Rough figures, taken from calculations and perturbed at random

Formula  Space group  Case  Theory  Remark  Result
o-hafnium(IV) oxide  Pca2_1  Hf-site Al neighboring Hf-site Sr  approximate HSE06  the host may rearrange around Al_Hf–Sr_Hf(+3); the host may rearrange around Al_Hf–Sr_Hf(0)  (3+/0) thermodynamic transition level above the valence band edge 0.56 eV
diamond cubic elemental silicon  Fd-3m  substitutional In neighboring a Si self-interstitial  approximate HSE06  -  (+/0) thermodynamic transition level above the valence band edge 1.17 eV